formula, symmetry, functional, refractive index at 589 nm
ZrP6N12H4, Aem2, ML-r²SCAN shifted to the HSE06 gap, 2.06